Machine-learning estimates, not calculations

monoclinic HfO2 (P21/c), Be_i-Cu_i complex by ML-estimated HSE06 => complex binding energy, Be_i(0) + Cu_i(-1) → Be_i–Cu_i(-1) 0.65 eV
3C-SiC, defect pair of a vanadium atom occupying a C lattice site and a Hf atom occupying a C lattice site by surrogate HSE06 hybrid DFT => complex binding energy for E_F at the CBM (> 0 is attractive) 0.56 eV
ZrSiO4 (I41/amd), Nb_Zr-Y_Zr complex by estimated HSE06 => binding energy (positive if they attract) (Fermi level at the valence band's top) 0.09 eV
bixbyite In2O3, Na_In-V_In complex by ML-predicted HSE06 (remark: shallow levels aren't counted) => +1/0 level below the conduction band minimum 1.75 eV